formula & space group & theory & remark & highest phonon wavenumber at q = 0 (without LO–TO splitting) [cm-1] \\
\hline
Sr23Y2Bi4Cl2O34 & Pma2 & ML-r2SCAN meta-GGA & without LO-TO splitting & 603 \\